Surrogate-model predictions

Calculations on Pa-3 CuS2(110) on Fm-3m Pd(110) with estimated r2SCAN+rVV10 yield a work per unit area to separate the interface into two free surfaces of 2.76 J m-2.
With estimated r2SCAN+rVV10, we obtain for a hexagonal Sc2O2S(0001)/cubic Xe(100) stack a work per unit area to separate the interface into two free surfaces of 0.17 J m-2.
Calculations on a tetragonal PtS(100)/cubic K2O(111) stack with estimated r2SCAN+rVV10 yield a work per unit area to separate the interface into two free surfaces of 1.48 J m-2.